Wherever a method is named below, the value is a machine-learned estimate of what it would give, not a calculation or measurement. Some random noise has been added.

ML-predicted r2SCAN | a substitutional S atom at the buried interface of a-Sc$_{0.9}$Hf$_{0.1}$O$_{1.55}$-covered Si (001) (remark: an idealized interface; a learned potential made the glass) | segregation energy (minimum dopant energy over interface sites minus its energy within the semiconductor) | -1.5 eV
According to ML-predicted r2SCAN, the interfacial dopant segregation energy for an extra Ti atom between lattice sites at the buried interface of a-Ta$_{0.7}$Ga$_{0.3}$O$_{2.2}$-covered Si (001) (remark: an idealized interface; a learned potential made the glass) equals -2.84 eV.
The ML-predicted r2SCAN number for the dopant segregation energy (positive if the dopant prefers the semiconductor interior to every interface site) of the MoNi$_{3}$/Si (110) heterointerface hosting the Al_Si substitutional defect (remark: an idealized interface) is -1.7 eV.
Here the minimum segregation energy (interface minus semiconductor interior, at the most favourable site) for the ErS/Si (111) heterointerface hosting a single Mn interstitial (remark: an idealized interface) is given by ML-predicted r2SCAN as about -1.0 eV.
ML-predicted r2SCAN predicts the best-site segregation energy for Zn on the Si sublattice at the Y$_{2}$Au/Si (001) interface (remark: an idealized interface) to be -2.3 eV.
We report the ML-predicted r2SCAN segregation energy (minimum dopant energy over interface sites minus its energy within the semiconductor) for the Zn_i defect sitting between the Mo$_{8}$P$_{5}$ film and the Si (111) surface (remark: an idealized interface) as -2.27 eV.
Applied to the W_i defect at the junction of Mo$_{3}$Si and Ge (110) (remark: an idealized interface), ML-predicted r2SCAN gives the segregation energy (minimum dopant energy over interface sites minus its energy within the semiconductor) as about -3.4 eV.
Entry for the Pt$_{2}$Sn$_{3}$ (relaxed from COD 1522860)/Si (001) interface with Te at a site normally held by Si (remark: an idealized interface): ML-predicted r2SCAN segregation energy (dopant energy at the best interface site minus that inside the semiconductor) = -1.99 eV.
